Machine-learning estimates, not calculations

| crystal | symmetry | case | method | remark | result |
|---|---|---|---|---|---|
| hafnium oxide | P21/c | Co_i diffusion, monoclinic, q = +1 | surrogate hybrid DFT (HSE06) | - | migration barrier 3.02 eV |
| 4H-silicon carbide | - | substitutional Mo on the C site neighboring interstitial H (Mo_C–H_i) | estimated hybrid DFT (HSE06) | shallow levels aren't counted | transition level (+3/+1) above E_v 0.54 eV |